{"formula": "Cl6IrMg", "sg": "C2", "xc": "ML-r2SCAN+rVV10", "spin polarization P of the electric current [%]": -98}
{"formula": "As28Ga28HgTe9Zn8", "sg": "R3m", "xc": "ML-DFT-r2SCAN", "Debye temperature θ_D from the average phonon frequency [K]": 309}
{"formula": "Nb3VZn4", "sg": "P4/mmm", "xc": "ML-DFT-r2SCAN", "P-wave velocity V_P [km/s]": 5.26}
{"formula": "BH2KO3", "sg": "Pmmn", "xc": "ML-DFT-r2SCAN", "vibrational free energy F_vib at T = 50 K [meV/atom]": 153.2}